The numbers that follow are not calculations or measurements: all are machine-learned estimates of what the specified method would give. Some random noise has been added.

Q: What is the ML-estimated HSE06 pair stabilization energy (energy saved by combining two neutral defects into a neutral complex) for an interstitial N atom as a nearest neighbour of O substituting for C in SiC (P63mc)? A: 3.5 eV.
For an interface between Ru and Si(111) containing one Ta atom in an interstitial position (remark: an idealized interface), the energy of segregation (dopant at the optimal interface site minus dopant in the semiconductor) expected from ML-estimated r2SCAN is -2.9 eV.
Applied to the Ti interstitial sitting between the TaNi2Ga film and the Si(110) surface (remark: an idealized interface), ML-estimated r2SCAN gives the interfacial segregation energy (energy at the preferred interface site, taking the semiconductor interior as zero) as -1.86 eV.
ML-estimated r2SCAN puts the dopant segregation energy (positive if the dopant prefers the semiconductor interior to every interface site) for a substitutional Se atom at the junction of Hf5Ge3 and Si(111) (remark: an idealized interface) at -2.56 eV.
For In2O3(0001) (corundum structure) coated with Ir(111), with S at a dose of 1.4e15 cm^-2 at the boundary (remark: not checked against measurements), we find the ML-estimated r2SCAN work of adhesion (energy per area to part the interface into relaxed surfaces, leaving the impurity where the energy is lower) to be about 0.3 J/m2.
Evaluating the film-substrate work of separation (including relaxation, with the impurity remaining on the surface where it is more stable) for Zr(0001) on FeB-type TiSi(110) with 5.4e14 Cl atoms per square centimetre trapped beneath the film (remark: this method has passed no lab check, and failed one on pairs that react) with ML-estimated r2SCAN+rVV10 gives 1.25 J/m².
With the ML-estimated r2SCAN+rVV10 functional, the relaxed work of separation for the Au(001)/Pd2Si(0001) (Fe2P structure) interface after the addition of 8.3e14 C atoms per square centimetre (remark: this method has passed no lab check, and failed one on pairs that react) works out to 1.2 J/m2.
